Neural-network predictions for materials that may not exist (not calculations).

When LaGa2 on Cd2SeTe(001) is calculated with ML-r2SCAN with HSE06 band edges (remark: this method failed a lab check), the electron barrier is -0.31 eV.